Estimates, from a fitted model

compound | ML-estimated fundamental gap [electron volts]
Sr$_6$As$_6$S$_{17}$: 2.60
NaYb$_7$S$_{11}$ [Cmce, No. 64]: 1.89
Rh0.05Ru0.95S1.95: 1.32
ZnAgSbS$_3$: 1.91
MgCr$_{1.97}$S$_{0.03}$O$_4$: 3.05
Ga$_3$Te$_{2.38}$Se$_{0.62}$: 1.54
Ga$_2$Ni$_3$I$_{12}$: 1.91
NiMoN$_2$: 0.61
Ba$_2$NaPrO$_4$: 4.08
Na$_{0.9}$Cu$_{0.1}$InSe$_2$: 2.20
Ce4GaPS9: 2.15
Nb$_2$Bi$_2$Pb$_{0.9}$Mn$_{0.1}$O$_9$: 2.83
Ba$_4$Mn$_3$S$_9$Cl$_2$: 1.66
Ge0.54Ti0.46O2: 3.44
K$_2$Er$_2$SiSe$_6$: 2.46
Ba$_{0.5}$Ca$_{0.5}$SO$_4$: 8.27
P0.8CuAs1.2: 1.12
Cs$_2$LiBiBr$_6$: 2.75
LiBaTe6Sb3: 0.54
Eu2FeOS6Si2: 2.10
KSmHgSe3: 2.31
ZnTeO$_4$: 3.30
In$_{0.11}$Ga$_{0.89}$NO$_{0.05}$: 2.87
Lu$_{0.78}$Yb$_{0.22}$VO$_4$: 3.68